Estimates for ideal, clean interfaces

C40-type TaSi2(10−11) covered by Mg(0001) by ML-estimated r2SCAN+rVV10 (remark: this method has passed no lab check, and failed one on pairs that react) -> work of separation W_sep 1.91 J/m²
ZrSi(001) (Cmcm) covered by VTc(110) (Pm-3m) by ML-estimated r2SCAN+rVV10 -> work of separation W_sep 4.07 J/m²